Estimates for ideal, clean interfaces

I4₁/a BaAu₂O₄(110) with a P6₃/mmc boron nitride (0001) overlayer by ML-r2SCAN+rVV10 → work of separation 0.61 J/m2
I4/mmm In(101) on Pbcn Mo2C(010) by ML-r2SCAN+rVV10 → work of separation 2.64 J/m2
P4/nmm Bi₂OS₂(001) with an I4₁/amd tungsten monoboride (001) overlayer by ML-r2SCAN+rVV10 (remark: this method failed a lab check: work of separation) → work of separation 1.02 J/m2
film of beryllium(0001) on hafnium disilicide (111) by ML-r2SCAN+rVV10 (remark: this method has passed no lab check, and failed one on pairs that react) → work of separation 2.23 J/m2